Crystal & Space group & Method & Remark & Result \\
\hline
NbS/SiGe (100) stack & - & ML-r²SCAN with HSE06 band edges & this method failed a lab check & barrier height ΦBp 0.4 eV \\
rhombohedral lanthanum praseodymium aluminum germanide (La8PrAl4Ge2) & R3m & ML-r²SCAN & - & lowest plasmon energy 12 eV \\